# A fitted model's guesses for materials that may not exist (not simulated directly)

When the interface between CuZn(110) and SiO2(001) (α-cristobalite type) is calculated with ML-r2SCAN+rVV10 (remark: this method failed a lab check), the work of separation is 1.56 J/m².

When Mg(0001) on VN(110) (rock salt structure) is calculated with ML-r2SCAN+rVV10 (remark: this method failed a lab check), the work of separation is 2.46 J/m².